This document contains no calculations or measurements, only machine-learned estimates of what each named method would give. Some random noise has been added.

The relaxed interfacial work of separation obtained with ML-r2SCAN+rVV10 for the Pb(001)/Mo2C(101) interface with 7.1e14 atoms/cm² of boron (remark: this method has passed no lab check, and failed one on pairs that react) is 1.7 J/m^2.
The predicted relaxed adhesion energy (work per area to split the interface, minimized over which surface keeps the impurity) for NiAl(110) on Y-ended YB2(0001) with 10.6 atoms of sulfur per square nanometre where the two meet (remark: this method has passed no lab check, and failed one on pairs that react), using ML-r2SCAN+rVV10, is 2.4 J/m^2.
Evaluating the work of separation (relaxed separated slabs minus the joined interface, per unit area, with the impurity on its preferred side) for Bi(0001) in contact with Ta-ended TaB2(0001) across an interface containing 5.7e14 carbon atoms per square centimetre (remark: not checked against measurements) with ML-r2SCAN gives 1.2 J/m^2.
For W(110) deposited over fluorine impurities at 1.1e15 cm⁻² on Pd2Si(0001) (remark: this method has passed no lab check, and failed one on pairs that react), ML-r2SCAN+rVV10 gives the work of separation (relaxed, with the impurity staying on whichever surface gives the lower energy) as 0.79 J/m^2.
The predicted relaxed separation work (lower of the values for leaving the impurity on the film or on the substrate) for a layer of La(001) on a substrate of Nb2C(01-11) with 5.6 chlorine atoms per square nanometre sandwiched between them (remark: this method has passed no lab check, and failed one on pairs that react), using ML-r2SCAN+rVV10, is about 1.5 J/m^2.
Estimated relaxed interfacial work of separation for Cu(111)/Sr-ended SrMoO3(001) with sulfur at a dose of 1.1e15 cm^-2 between film and substrate (remark: not checked against measurements) (ML-r2SCAN): 1.3 J/m^2.
Evaluating the relaxed film-substrate work of separation for Ru(0001) on MgO(001) with boron at an areal density of 8.0 nm^-2 where the two meet (remark: this method failed a lab check: a work of adhesion's change between two substrates) with ML-r2SCAN+rVV10 gives 1.99 J/m^2.
The work of separation after relaxation that ML-r2SCAN+rVV10 assigns to Bi(0001) on TaN-ended tungsten carbide-structured TaN(10-11) with 1.33 ML of chlorine trapped beneath the film (remark: this method has passed no lab check, and failed one on pairs that react) is 0.3 J/m^2.
The work of separation for TiO2-ended SrTiO3(001) coated with Na(110), with manganese at 1.67 monolayer coverage at the boundary (remark: this method failed a lab check: a work of adhesion's change between two substrates), according to ML-r2SCAN+rVV10, is 1.44 J/m^2.
Result for the AgMg(110)-on-W2B(101) interface carrying boron at 0.81 monolayer coverage (remark: this method has passed no lab check, and failed one on pairs that react), ML-r2SCAN+rVV10 level, interfacial work of separation: 2.38 J/m^2.
Entry for the Sb(0001)-on-AlN(11-20) interface carrying 7.5 chlorine atoms per square nanometre (remark: not checked against measurements): ML-r2SCAN work of adhesion (energy per area to part the interface into relaxed surfaces, leaving the impurity where the energy is lower) = 0.49 J/m^2.
The ML-r2SCAN+rVV10 work of separation for Cd(0001) on Al-ended AlB2(0001) with 1/4 ML of hydrogen where the two meet (remark: this method has passed no lab check, and failed one on pairs that react) is about 0.67 J/m^2.
With ML-r2SCAN+rVV10, the relaxed film-substrate work of separation for the Nb(110)/HfSi2(111) stack with carbon at 0.20 monolayer coverage between the layers (remark: this method has passed no lab check, and failed one on pairs that react) is 3.73 J/m^2.
